Predictions of a model fitted to DFT for known or invented materials (not calculations).

monoclinic Pd<sub>8</sub>CuIn<sub>2</sub> (space group C2/m) was studied in ML-r2SCAN meta-GGA, where its spin polarisation of current equals 20 %.
Within ML-r2SCAN meta-GGA, monoclinic GeZr<sub>3</sub>Ru<sub>4</sub> (space group P2<sub>1</sub>) is found to have a magnon bandwidth of 185 meV.
Co2ScYTe2O12 (space group P-31c, trigonal) was studied in ML-HSEsol, where its density equals 5.67 g/cm³.
Y3RhPt2Sn3 (space group P-62m) was studied in ML-r2SCAN meta-GGA, where its density equals 9.7 g/cm³.